{"compound": "film of Ti3AlC2 on AlGaAs2 (110)", "method": "ML-DFT-r2SCAN", "specific interface energy γi [J/m^2]": -0.3}
{"compound": "film of VZn3 on ZnS (110)", "method": "ML-DFT-r2SCAN", "specific interface energy γi [J/m^2]": 1.1}
{"compound": "film of MgAg on BeTe (001)", "method": "ML-DFT-r2SCAN", "specific interface energy γi [J/m^2]": 0.1}
{"compound": "film of PtGe2 on InAlP2 (110)", "method": "ML-DFT-r2SCAN", "specific interface energy γi [J/m^2]": 0.7}
{"compound": "Ni3Sb on Cd2SeTe(110)", "method": "ML-DFT-r2SCAN", "specific interface energy γi [J/m^2]": 0.7}
{"compound": "film of TiIr on α-Ga2O3 (0001)", "method": "ML-DFT-r2SCAN", "specific interface energy γi [J/m^2]": -1.7}
{"compound": "RhGe on H-terminated diamond(001)", "method": "ML-DFT-r2SCAN", "specific interface energy γi [J/m^2]": 1.5}
{"compound": "film of ErS on AlP (110)", "method": "ML-DFT-r2SCAN", "specific interface energy γi [J/m^2]": 0.5}